Every entry in this file is a machine-learned estimate of what the listed functional would return, not a calculated or measured result. Some random noise has been added.

Density functional theory with surrogate r²SCAN puts the interfacial dopant segregation energy for zinc occupying one Si site placed at the Pt2Ge-on-Si(100) interface (remark: an idealized interface) at -2.0 eV.
Result for substitutional magnesium on the Ge site at the interface of NiGe (MnP type) on Ge(111) (remark: an idealized interface), surrogate r²SCAN level, segregation energy per atom (most stable interface position minus a position inside the semiconductor): -1.55 eV.
Entry for an interface between Ta and Si(110) containing an extra oxygen atom between lattice sites (remark: an idealized interface): surrogate r²SCAN interface segregation energy = about -0.5 eV.
As for tin on the Si sublattice where Zr3In (relaxed from COD 1539279) meets Si(100) (remark: an idealized interface), the minimum segregation energy (interface minus semiconductor interior, at the most favourable site) with surrogate r²SCAN comes out at about -0.23 eV.
Method: surrogate r²SCAN; property: segregation energy per atom (most stable interface position minus a position inside the semiconductor); structure: an interface between Ta2AlC and Si(111) containing vanadium at an interstitial site (remark: an idealized interface); value: -2.2 eV.
We consider an extra palladium atom between lattice sites in the interfacial region of NbSi2/SiGe(110) (remark: an idealized interface), for which the surrogate r²SCAN bulk-to-interface transfer energy (dopant energy at the best interface site minus that in the semiconductor) is -1.5 eV.
The entry for the In0.8Nb0.2O1.7/Si(100) heterointerface hosting a single gallium atom replacing Si (remark: an idealized interface; a learned potential made the glass) records the surrogate r²SCAN best-site segregation energy (interface minus semiconductor interior) as about -0.1 eV.
In this work, the segregation energy (dopant energy at the best interface site minus that inside the semiconductor) for the niobium interstitial at the interface of Er (hcp) on Si(100) (remark: an idealized interface) at the surrogate r²SCAN level is about -1.7 eV.
Note on the Cr/Si(111) heterointerface hosting a substitutional tellurium atom (remark: an idealized interface): segregation energy (negative when the best interface site is more stable than a site inside the semiconductor) with surrogate r²SCAN is -1.6 eV.
For the best-site segregation energy (interface minus semiconductor interior) for the B_Si substitutional defect at the boundary between Si(110) and a film of Rh2Si (remark: an idealized interface), the surrogate r²SCAN value is -0.3 eV.
In the case of sulfur occupying one Ge site where MoSi2 (MoSi2 type) meets Ge(110) (remark: an idealized interface), the interface segregation energy (lowest-energy interface site minus semiconductor bulk site) from surrogate r²SCAN is -2.9 eV.
Surrogate r²SCAN predicts the dopant segregation energy (best interface site relative to the semiconductor interior, negative if the interface is preferred) for the fluorine interstitial located at the Si(100)/ZrGe2 boundary (remark: an idealized interface) to be -2.1 eV.
Note that the surrogate r²SCAN interface segregation energy (referenced to the dopant inside the semiconductor, negative if the best interface site attracts it) for manganese at an interstitial site at an interface site in the Er5Si3 (Mn5Si3 type)/SiGe(100) stack (remark: an idealized interface) is -2.1 eV.
Checked the surrogate r²SCAN bulk-to-interface transfer energy (dopant energy at the best interface site minus that in the semiconductor) for substitutional germanium on the Si site at the ZrAs/Si(111) interface (remark: an idealized interface) and got about 0.0 eV.
For reference, the surrogate r²SCAN best-site segregation energy (interface minus semiconductor interior) for a single sodium interstitial placed at the Y0.8Ta0.2O1.7-on-SiGe3(001) interface (remark: an idealized interface; a learned potential made the glass) is -2.10 eV.
In the surrogate r²SCAN description of one palladium atom in an interstitial position at the plane of contact between Re and Ge(100) (remark: an idealized interface), the segregation energy (negative when the best interface site is more stable than a site inside the semiconductor) is about -1.9 eV.
The interface segregation energy (referenced to the dopant inside the semiconductor, negative if the best interface site attracts it) for an extra niobium atom between lattice sites at an interface site in the Er/Si(111) stack (remark: an idealized interface), according to surrogate r²SCAN, is about -1.0 eV.
